Output of a DFT surrogate for real and hypothetical materials:

CuMn2GeS4 (space group I-42m), at 300 K; ML-r2SCAN meta-GGA; κ-weighted median phonon relaxation time 8.9 ps
CrSiSe3 (space group R-3m), at a temperature of 300 K; ML-r2SCAN+rVV10; κ-weighted median phonon relaxation time 34.1 ps
KRhSnS4 (space group Imma), at a temperature of 300 K; ML-r2SCAN meta-GGA; κ-weighted median phonon relaxation time 12.9 ps
MnFe2Se2S2 (space group R-3m), at a temperature of 300 K; ML-r2SCAN+rVV10; κ-weighted median phonon relaxation time 15.4 ps
Be2SnGeP4 (space group I-42m), at 300 K; ML-r2SCAN meta-GGA; κ-weighted median phonon relaxation time 107 ps
Hf2(GeN2)N2 (space group P-3m1), at 300 K; ML-r2SCAN meta-GGA; κ-weighted median phonon relaxation time 14.1 ps
K2CaU3O11 (space group R-3c), at 300 K; ML-r2SCAN+U; κ-weighted median phonon relaxation time 3.92 ps
Ge(SO3)2 (space group P21/c), at a temperature of 300 K; ML-r2SCAN+U; κ-weighted median phonon relaxation time 9.5 ps
sodium zinc pyrophosphate (Na2ZnP2O7) (space group C2/c), at a temperature of 300 K; ML-r2SCAN meta-GGA; κ-weighted median phonon relaxation time 3.41 ps
Ga2GeO4 (space group Fd-3m), at a temperature of 300 K; ML-r2SCAN+U; κ-weighted median phonon relaxation time 6.2 ps
VOBr3 (space group C2), at 300 K; ML-r2SCAN+rVV10; κ-weighted median phonon relaxation time 1.94 ps
MgCo2SiO4 (space group Cm), at a temperature of 300 K; ML-r2SCAN+U; κ-weighted median phonon relaxation time 10.3 ps